## La2Co5AlB2 [Pmc21], (110) surface
ML-DFT (r2SCAN) results
γ_surf: 1.50 J m-2